| compound | space group | case | theory | remark | result |
|---|---|---|---|---|---|
| chromium in copper at 750 K | - | - | ML-DFT (r2SCAN) | - | free energy of segregation to grain boundaries -0.30 eV |
| β-AlInₓGa₁₋ₓO₃ (x = 0.5)/β-(InₓGa₁₋ₓ)₂O₃ (x = 0.25), coherently strained to (−201)-oriented β-Ga₂O₃ | - | - | an ML model of a dielectric-dependent hybrid + SOC | this method failed a lab check | electron barrier from the first layer into the second -0.46 eV |
| Cd₂Ir₂O₇ | Fd-3m | neutral V_O, O-rich growth conditions | ML-DFT (r2SCAN) | - | formation energy 1.45 eV |
| antimony (Sb) | R-3m | oxygen dissolved at low concentration | ML-r²SCAN+rVV10 | - | heat of solution from its element -0.12 eV |
| NiV₉O₁₅ | P-1 | - | ML-DFT (r2SCAN) | - | mean linear thermal expansion at 300 K 6.6 ppm/K |
| Tl2HICl6 | I4/mmm | - | ML-r²SCAN+rVV10 | - | hole mass 2.01 m_e |
| Ga₂AsP (001)–Ti₃Ga interface | - | - | ML-DFT (r2SCAN) | - | interface energy -0.01 J/m² |
| In0.375Ga0.625As/ZnSe on Si0.5Ge0.5(001) | - | - | ML-HSE06 + SOC | this method failed a lab check | hole barrier from the first layer into the second 1.07 eV |
| Zr₆C₂O | P4₂/mnm | - | ML-DFT (r2SCAN) | - | bulk modulus 165 GPa |
| Al–As–Te glass (10 at.% Al, 19 at.% As and 71 at.% Te) | - | - | an ML model of a learned potential | - | density 5.36 g/cm³ |
| LaGaO₃/CaGeO₃, coherently strained to (001)-oriented Sr₀.₅Pb₀.₅TiO₃ | - | - | an ML model of a dielectric-dependent hybrid + SOC | this method failed a lab check | hole barrier from the first layer into the second 0.11 eV |
| GaAs/InₓAl₁₋ₓP (x = 0.3125), coherently strained to (110)-oriented Ge | - | - | ML-HSE06 + SOC | this method failed a lab check | electron barrier from the first layer into the second 0.05 eV |
| LuRh₂(SO₄)₄ | C2/m | - | ML-DFT (r2SCAN) | without LO-TO splitting | highest zone-center phonon frequency 1282 cm⁻¹ |
| Fm-3m Ag(100) on Fm-3m Ir2P(111) | - | - | ML-r²SCAN+rVV10 | this method failed a lab check | work of separation 2.52 J/m² |
| ZnPSe₃ in bilayer form | - | - | ML-r²SCAN+rVV10 | this method failed a lab check | work of separation 0.260 J/m² |
| Sc₂CoInC | P4/mmm | - | ML-DFT (r2SCAN) | - | bulk modulus 116 GPa |
| ZrSiTe4 | Cmc21 | - | ML-r²SCAN+rVV10 | - | mean lattice thermal conductivity with one isotope of each element at 300 K by the Boltzmann equation in r2SCAN 4.4 W/(m K) |
| Y5Fe3 | P4/nmm | - | ML-DFT-PBEsol | - | resistivity at 300 K 129 μΩ cm |
| Cu₂SnGeAs₄ | I-4 | - | ML-hybrid DFT (HSE06) | - | predicted band gap 0.00 eV |
| AgHg₅SeS₅ | P6₃ | - | ML-DFT (r2SCAN) | without LO-TO splitting | highest zone-center phonon frequency 297 cm⁻¹ |
| cubic ZnGa₂O₄ (100) covered by γ-Li₃PO₄ (100), coincidence cell 2 | - | - | ML-r²SCAN+rVV10 with HSE06 band edges | - | valence offset (film less substrate) 0.32 eV |
| Ge–Sb–Te glass (16 at.% Ge, 23 at.% Sb and 61 at.% Te) | - | - | ML-r²SCAN+rVV10 | a learned potential made the glass | formation energy 0.03 eV/atom |
| Fe–Mo–Si glass (15 at.% Fe, 13 at.% Mo and 72 at.% Si) | - | - | ML-DFT (r2SCAN) | a learned potential made the glass; the modulus is about 15% above a fully relaxed glass's | Young's modulus 145 GPa |
| GaS monolayer supported on Ir (100) | - | - | ML-r²SCAN+rVV10 with HSE06 band edges | this method failed a lab check | electron barrier 1.04 eV |